Estimated by a model fitted to DFT

* ZrO2 [P42/nmc], C migration by the vacancy mechanism, tetragonal, on Zr's site, paired with a vacancy of Zr, charge -4: ML-estimated r2SCAN migration barrier 2.87 eV
* cuprite Cu2O, migration of the Ag interstitial, 1+ charge state: ML-estimated r2SCAN migration barrier 0.29 eV
* GeO2 [P3121], C migration by the interstitial mechanism, α-quartz, charge -2: surrogate HSE06 migration barrier 1.79 eV
* Al1 As1, migration of the W interstitial, 1+ charge state: ML-predicted r2SCAN migration barrier 1.39 eV
* Ir, diffusion of the Sb(Ir)-V(Ir) complex: ML-estimated r2SCAN migration barrier 2.39 eV
* ZnTe [F-43m], Mn migration by the interstitial mechanism, zinc-blende, charge +1: estimated HSE06 migration barrier 0.47 eV
* rhombohedral LaAlO3, migration of the Au interstitial, 1- charge state: ML-estimated r2SCAN migration barrier 1.15 eV
* zinc-blende BAs, migration of the Ge interstitial, 1+ charge state: surrogate HSE06 migration barrier 1.73 eV
* Y2O3 [Ia-3], Co migration by the interstitial mechanism, bixbyite, charge 0: estimated r2SCAN migration barrier 0.67 eV
* bixbyite Sc2O3, diffusion of the W(Sc)-V(Sc) complex, 2- charge state: surrogate r2SCAN migration barrier 3.05 eV
* ZnS [F-43m], Cl migration by the interstitial mechanism, zinc-blende, charge +3: ML-HSE06 migration barrier 1.49 eV
* 3C-SiC, diffusion of the Nb(Si)-V(Si) complex, 1+ charge state: ML-HSE06 migration barrier 6.51 eV
* rock-salt TiC, diffusion of the Ni(C)-V(C) complex: ML-estimated r2SCAN migration barrier 4.49 eV
* orthorhombic Si2N2O, migration of the Pt interstitial, 2+ charge state: ML-r2SCAN migration barrier 0.85 eV
* zinc-blende BN, migration of the Cr interstitial, neutral charge state: estimated HSE06 migration barrier 2.17 eV
* polar orthorhombic HfO2, diffusion of the S(O)-V(O) complex, 2- charge state: ML-r2SCAN migration barrier 3.2 eV